Approximate values from a learned model for real and hypothetical materials.

Q: What does ML-HSE06 give for RbNdMo₂O₈ in C2/c?
A: The electronic polarisability is 20 Å³ per formula unit.